Estimates for ideal, clean interfaces

cubic Cu(100)/hexagonal Ti2GaN(0001) interface
functional: ML-estimated r2SCAN+rVV10
work of separation: 4.53 J/m²

cubic Au(111)/tetragonal BaMoO4(001) interface
functional: ML-estimated r2SCAN+rVV10
remark: this method failed a lab check: work of separation
work of separation: 0.51 J/m²

cubic LuPd(111)/tetragonal LaCuOSe(101) interface
functional: ML-estimated r2SCAN+rVV10
remark: this method failed a lab check: work of separation
work of separation: 1.82 J/m²

hexagonal NbSe2(0001)/hexagonal InGaO3(0001) interface
functional: ML-estimated r2SCAN+rVV10
remark: this method failed a lab check: work of separation
work of separation: 0.29 J/m²

cubic SmRh(110)/orthorhombic V2B3(010) interface
functional: ML-estimated r2SCAN+rVV10
work of separation: 3.72 J/m²

cubic YAg(100)/rhombohedral PdCoO2(01-12) interface
functional: ML-estimated r2SCAN+rVV10
work of separation: 3.89 J/m²

Mg(0001) on a LaPO4(010) substrate
functional: ML-estimated r2SCAN+rVV10
remark: this method failed a lab check: a work of adhesion's change between two substrates
work of separation: 0.52 J/m²

Os(0001) on an OsB2(210) substrate
functional: ML-estimated r2SCAN+rVV10
remark: this method has passed no lab check, and failed one on pairs that react
work of separation: 4.17 J/m²

cubic LaNi2(110)/cubic FeNi3(100) interface
functional: ML-estimated r2SCAN+rVV10
work of separation: 3.6 J/m²

Cu(001) on a Zr-terminated CaZrO3(010) substrate
functional: ML-estimated r2SCAN+rVV10
remark: this method failed a lab check: a work of adhesion's change between two substrates
work of separation: 1.28 J/m²

hexagonal V2AlC(0001)/cubic NdZn(110) interface
functional: ML-estimated r2SCAN+rVV10
work of separation: 3.25 J/m²

cubic YAg(100)/tetragonal Mo5Ge3(100) interface
functional: ML-estimated r2SCAN+rVV10
work of separation: 2.96 J/m²

Im-3m Ir3Ge7(100) on Pa-3 FeS2(100)
functional: ML-estimated r2SCAN+rVV10
remark: this method failed a lab check: work of separation
work of separation: 1.51 J/m²

P-3m1 Mg3Sb2(0001) on R-3m Ba2NF(10-14)
functional: ML-estimated r2SCAN+rVV10
work of separation: 1.25 J/m²

cubic Cr(110)/cubic TiRe(110) interface
functional: ML-estimated r2SCAN+rVV10
work of separation: 5.23 J/m²

cubic Ir(100)/tetragonal Zr3Ge(100) interface
functional: ML-estimated r2SCAN+rVV10
work of separation: 5.64 J/m²